Predictions of a model fitted to DFT for possibly hypothetical materials (not simulated directly):

BaTi2Se5 (#5) by ML-DFT-r2SCAN -> r2SCAN high-frequency relative permittivity 11.3
GaSb/In0.5Al0.5As on InP(110) by ML-HSE06 with spin–orbit coupling (remark: this method failed a lab check) -> band offset VBM(GaSb) − VBM(In0.5Al0.5As) 1.19 eV
Pb5Zr4HfO15 (P4mm) by ML-DFT-r2SCAN -> me* 0.38 m_e
Rb7TlMo4O16 (#6) by ML-r2SCAN+rVV10 -> me* 5.7 m_e
Ca2Pt3O8 (#12), (40-1) slab, from the bulk band edges by ML-DFT-HSE06 -> E_vac − E_VBM 6.20 eV
Au2Hf2O5 (P2/m) by ML-DFT-r2SCAN -> average linear thermal expansion coefficient at room temperature 4.3 10⁻⁶/K
monolayer PtTe2 on Pd(111) by ML-r2SCAN+rVV10 -> unrelaxed work of adhesion 1.93 J m⁻²
CdGeAs2(110) on a Ge(110) substrate by ML-r2SCAN+rVV10 with HSE06 band edges -> band offset VBM(CdGeAs2) − VBM(Ge) -0.47 eV
LiMg14Ni4TcO20 (#11) by ML-r2SCAN+U (remark: without LO-TO splitting) -> highest-frequency Γ mode without LO–TO splitting 664 1/cm
bismuth pyrotitanate (#12), Nb dopant on a Ti site by ML-DD-RSH-CAM (remark: further charges may be stable) -> charge-state transition level (+/0) referenced to the VBM 3.88 eV
Er6Ir2Al (Immm), (100) surface by ML-DFT-r2SCAN -> γ_surf 1.23 J m⁻²
amorphous SiO2/HfO2 with a mixed-oxide dipole layer (75% Gd, 25% In) by ML-DFT-r2SCAN (remark: a learned potential made the glass; this method failed a lab check; the HfO2 is largely crystalline) -> ΔVth -0.368 V
LaY3Sc12O24 (#127) by ML-DFT-r2SCAN -> me* 1.27 m_e
a-Ga0.17Ge0.19S0.64 by ML-r2SCAN+D3 (remark: a learned potential made the glass) -> predicted energy gap excluding band tails 2.21 eV
Ti3Rh5/Si(001) by ML-r2SCAN with HSE06 band edges (remark: this method failed a lab check) -> n-type Schottky barrier 0.57 eV
FePt2Al (#123), neutral Fe vacancy, Fe-rich by ML-DFT-r2SCAN -> formation energy E_f 0.73 eV
C30H18F4 (#2), (102) slab by ML-r2SCAN+rVV10 -> γ_surf 0.11 J m⁻²
SrGaSnH (P3m1), Au on Ga's site by ML-r2SCAN with HSE06 band edges (remark: further charges may be stable) -> charge-state transition level (0/−) referenced to the VBM 0.35 eV
GaB4Sb5 (Imm2), (130) surface by ML-RPBE -> hydrogen adsorption energy calculated with the RPBE functional -0.24 eV
BeHgMnSe3 (#63) by ML-r2SCAN+rVV10 -> effective mass (holes) 0.79 m_e
plutonium diselenide (#129) by ML-DFT-PBEsol -> ρ(300 K) 39.6 μΩ·cm
AlAs/In0.25Al0.75As on InP(110) by ML-HSE06 with spin–orbit coupling (remark: this method failed a lab check) -> band offset VBM(AlAs) − VBM(In0.25Al0.75As) -0.08 eV
K3Rb2In15Bi20Rh5 (P3m1), (11-20) surface by ML-r2SCAN+rVV10 -> γ_surf 0.62 J m⁻²
interface of In0.5625Ga0.4375As0.9375P0.0625 with InP0.25As0.75 grown on InAs0.75P0.25(001) by ML-HSE06 with spin–orbit coupling (remark: this method failed a lab check) -> band offset CBM(InAs0.75P0.25) − CBM(In0.5625Ga0.4375As0.9375P0.0625) 0.01 eV
ZrW2/In2AsP(110) by ML-DFT-r2SCAN -> interfacial energy σ 0.04 J m⁻²
ordered CuAgGeSe1.5S1.5 (#36), Cu_Ge–Ge_Cu double antisite, charge: 0 by ML-DFT-r2SCAN -> defect formation energy E_form of a closely spaced antisite pair 1.41 eV
Ru(0001)–1L-WSi2N4 interface by ML-r2SCAN+rVV10 -> unrelaxed work of adhesion 0.50 J m⁻²
a-Ga0.29Ge0.09As0.19Te0.29S0.14 by ML-r2SCAN+D3 (remark: a learned potential made the glass) -> per-atom formation energy -0.25 eV per atom
Sc3GaO6 (#148), Mg dopant on a Ga site by ML-r2SCAN with HSE06 band edges (remark: further charges may be stable) -> charge-state transition level (0/−) referenced to the VBM 0.81 eV
LiZr2TeC3 (#160) by ML-DFT-PBEsol -> bulk modulus B0 90 GPa
interface of AgNbO3 with LaLu0.5Al0.5O3 grown on KNbO3(001) by an ML model of a dielectric-dependent hybrid with spin–orbit coupling (remark: this method failed a lab check) -> band offset VBM(AgNbO3) − VBM(LaAl0.5Lu0.5O3) 0.55 eV
SrNdAl3O7 (#2) by ML-r2SCAN, quasi-harmonic to first order -> direction-averaged linear expansion coefficient αL(300 K) computed with the r2SCAN functional 6.9 10⁻⁶/K